{"formula": "tetragonal TiMgSr2SiO7", "sg": "I4/mmm", "xc": "ML-r²SCAN", "r2SCAN gap without the coupling [eV]": 2.67}
{"formula": "Fm-3m ThO2(110)/F-43m BP(110) stack", "xc": "ML-r²SCAN+rVV10", "interface dipole [eV]": -2.23}
{"formula": "GaAsSb (Sb fraction 0.4375)/Al0.25Ga0.75As0.8125P0.1875 interface on InP(001)", "xc": "ML-HSE06 + SOC", "predicted second layer's gap [eV]": 1.09}
{"formula": "cubic RhK3Cl6", "sg": "Fm-3m", "xc": "ML-HSE", "refractive index": 1.639}
{"formula": "cubic TaNdSr2O6", "sg": "Fm-3m", "case": "(110) surface plane, from the bulk band edges", "xc": "ML-r²SCAN", "remark": "4f levels left out", "electron affinity [eV]": 1.48}
{"formula": "Cmc2_1 Ag2GeS3(100)/Pnma BiF3(100) stack", "xc": "ML-r²SCAN+rVV10", "shortest distance across [Å]": 2.55}
{"formula": "tetragonal RuNi", "sg": "P4/mmm", "case": "(100) surface plane", "xc": "ML-r²SCAN", "tensile surface stress averaged over directions [N/m]": 1.94}
{"formula": "hexagonal Ca7Br2Cl12", "sg": "P-6", "xc": "ML-r²SCAN+rVV10 shifted to the HSE06 gap", "predicted onset above band gap [eV]": 0.231}
{"formula": "La4Pt3C5", "sg": "C2/m", "xc": "ML-r²SCAN", "interband ε2 (1.5 eV)": 14.6}
{"formula": "triclinic Mn3Lu2O6", "sg": "P-1", "xc": "ML-r²SCAN", "Curie Weiss temperature [K]": -316}
{"formula": "tetragonal CrMoHf4", "sg": "P4/mmm", "xc": "ML-r²SCAN", "sunlight absorbed by an opaque piece [%]": 42.6}
{"formula": "tetragonal Ga2Ni2Sr", "sg": "I4/mmm", "xc": "ML-r²SCAN", "transverse sound speed [km/s]": 2.01}
{"formula": "monoclinic Dy2O3", "sg": "C2/m", "case": "H_i, in the growth that favours it most", "xc": "ML-r²SCAN with HSE06 band edges", "remark": "further charges may be stable", "formation energy with Fermi level at valence band top (charge +1) [eV]": -1.64}
{"formula": "tetragonal Mg4Pd5Ti", "sg": "P4/mmm", "xc": "ML-r²SCAN", "volume [Å³/atom]": 15.6}
{"formula": "tetragonal Sn2Sr5As", "sg": "I4/mcm", "xc": "ML-r²SCAN", "resistivity times mean free path along best axis [×10⁻¹⁶ Ω m²]": 444}
{"formula": "monoclinic MgP2O6", "sg": "P2_1/c", "xc": "ML-r²SCAN shifted to the HSE06 gap", "birefringence at 589 nm": 0.0208}
{"formula": "rhombohedral In10AlLa2Na", "sg": "R3m", "xc": "ML-r²SCAN", "density [g/cm³]": 6.60}
{"formula": "orthorhombic ordered Al1.5Ga0.5Zn5Cu2", "sg": "Pnma", "xc": "ML-r²SCAN", "interband ε2 (1 eV)": 62}
{"formula": "Li3CoRuO5", "sg": "C2/m", "xc": "ML-r²SCAN+U", "distance to the next conduction band of its spin [eV]": 0.08}
{"formula": "GdInO3", "sg": "P32", "case": "at 300 K", "xc": "ML-r²SCAN", "median speed (heat carriers) [km/s]": 2.66}
{"formula": "monoclinic Na3N2", "sg": "C2/m", "xc": "ML-r²SCAN", "net moment [μB/atom]": 0.002}
{"formula": "trigonal W2LaKO8", "sg": "P-3m1", "xc": "ML-r²SCAN shifted to the HSE06 gap", "onset of direct absorption at 1 per μm [eV]": 6.38}
{"formula": "hexagonal Pt3Pb7", "sg": "P6_3mc", "xc": "ML-r²SCAN", "elastic constant (C11) [GPa]": 92}
{"formula": "rhombohedral ordered Mg0.875Cd0.125Te0.125Se0.875", "sg": "R3m", "xc": "ML-r²SCAN", "cohesive energy [eV/atom]": 3.39}